Predictions of a model fitted to DFT for materials that may not exist:

We ran ML-r2SCAN meta-GGA on amorphous niobium lanthanum hafnium oxide (Nb₀.₄₈La₀.₃Hf₀.₂₂O₂.₀₉) (remark: a learned potential made the glass) and found that its static dielectric constant is 22. We ran ML-r2SCAN meta-GGA on a-Te-In-Mg (20 at.% In and 19 at.% Mg, balance Te) (remark: a learned potential made the glass) and found that its static dielectric constant is 17. We ran ML-r2SCAN meta-GGA on amorphous silicon calcium oxide (Si₀.₅₄Ca₀.₄₆O₁.₅₄) (remark: a learned potential made the glass) and found that its static dielectric constant is 8. When amorphous titanium bismuth gallium oxide (Ti₀.₆₃Bi₀.₂₅Ga₀.₁₂O₁.₈₁₅) is calculated with ML-r2SCAN meta-GGA (remark: a learned potential made the glass), the static dielectric constant is 29. When a-Si-P-O (cation ratio Si:P = 97:3) is calculated with ML-r2SCAN meta-GGA (remark: a learned potential made the glass), the static dielectric constant is 3.8. We ran ML-r2SCAN meta-GGA on amorphous silicon sodium germanium oxide (Si₀.₅₅Na₀.₂₄Ge₀.₂₁O₁.₆₄) (remark: a learned potential made the glass) and found that its static dielectric constant is 5.5. We ran ML-r2SCAN meta-GGA on a-Ge-Zn-O (cation ratio Ge:Zn = 79:21) (remark: a learned potential made the glass) and found that its static dielectric constant is 8. When amorphous tungsten tantalum barium titanium oxide (W₀.₄₃Ta₀.₂₇Ba₀.₂Ti₀.₁O₂.₃₆₅) is calculated with ML-r2SCAN meta-GGA (remark: a learned potential made the glass), the static dielectric constant is 13. When amorphous Sb29Ti10S52Se9 is calculated with ML-r2SCAN meta-GGA (remark: a learned potential made the glass), the static dielectric constant is 23. When a-Se-Sb-As (29 at.% Sb and 20 at.% As, balance Se) is calculated with ML-r2SCAN meta-GGA (remark: a learned potential made the glass), the static dielectric constant is 22. When a-B-Si-Ti-O (cation ratio B:Si:Ti = 82:11:7) is calculated with ML-r2SCAN meta-GGA (remark: a learned potential made the glass), the static dielectric constant is 4.0. When a-Te-Ge-Nb (13 at.% Ge and 5 at.% Nb, balance Te) is calculated with ML-r2SCAN meta-GGA (remark: a learned potential made the glass), the static dielectric constant is 32. We ran ML-r2SCAN meta-GGA on amorphous Al79Nb14Hf7 oxide (remark: a learned potential made the glass) and found that its static dielectric constant is 11. When amorphous sodium aluminum silicon zirconium oxide (Na₀.₃₇Al₀.₃₅Si₀.₁₆Zr₀.₁₂O₁.₂₇) is calculated with ML-r2SCAN meta-GGA (remark: a learned potential made the glass), the static dielectric constant is 8. When amorphous Zr55Al29Si16 oxide is calculated with ML-r2SCAN meta-GGA (remark: a learned potential made the glass), the static dielectric constant is 15. When amorphous zinc silicon tungsten oxide (Zn₀.₅₇Si₀.₂₄W₀.₁₉O₁.₆₂) is calculated with ML-r2SCAN meta-GGA (remark: a learned potential made the glass), the static dielectric constant is 10.